crystal; symmetry; theory; static εr
Na2CuSn2Se2O11; R-3, No. 148; ML-r2SCAN and HSE06; 10.5
Ba2CrIn2BO8; P21/c; ML-r2SCAN+U and HSE06; 14.6
Mg3Be2Sn5As10; P-1, No. 2; ML-r²SCAN; 13.7
Ba2CeSb3Te8; C2/m, No. 12; ML-r2SCAN+rVV10; 49.2